Estimated by a model fitted to DFT

Within ML-predicted HSE06 hybrid DFT, chlorine replacing carbon complexed with oxygen replacing silicon in 3C-SiC is found to have a binding energy E_b (Cl_C^+2 + O_Si^0 → (Cl_C–O_Si)^+2, energy cost of separating the pair) of 2.72 eV.